Compound & Symmetry & System & Method & Result \\
\hline
a-As$_{17}$Ge$_{79}$Si$_4$ & - & - & an ML model of a learned potential & ρ$_{mass}$ 4.83 g/cm3 \\
Y12Pd6Sb & I4/m & (231) surface & ML-r2SCAN & DFT-r2SCAN NH$_3$ adsorption energy -1.11 eV \\